Estimates, from a fitted model

For each compound: ML-estimated volume per atom [Å³]; ML-estimated melting point [kelvins]; ML-estimated heat of formation [eV/atom]; ML-estimated bulk modulus [GPa]; ML-estimated Debye temperature [K]
NaTe2CrF11 is 14.64 703 -2.42 24.0 260
TbH2SeO5F is 11.74 877 -1.95 62 340
Ti3Al2CoC is 13.56 1821 -0.66 161 560
LuVMo2O8 is 12.28 1555 -2.55 110 400
Ca4Co3O10 is 11.33 1491 -2.12 134 480
V3Nb2H3O11 [Pbcn, #60] is 9.84 1555 -2.37 134 520
RbZnP3O9 is 15.05 1113 -2.42 37.6 370
Pr3Sn12.61Pb0.39Rh4 [Pm-3n, #223] is 22.8 1300 -0.62 92 240
SnH4C2SeO2 is 13.37 548 -0.52 13.3 210
Ta2Ni3 is 13.54 1838 -0.28 209 350
NaGa0.7B0.3H5N is 10.94 512 -0.26 15.9 330
Li2Cu(MoO4)2 [P-1] is 11.84 1173 -1.98 62 400
SmTlCo is 21.4 1228 -0.29 71 210
Pd2Tl is 16.81 1228 -0.30 127 190
Fe2.55Rh0.45C is 10.19 1490 -0.02 193 430
Sr3Li4Sn2N6 is 13.37 1445 -0.67 92 480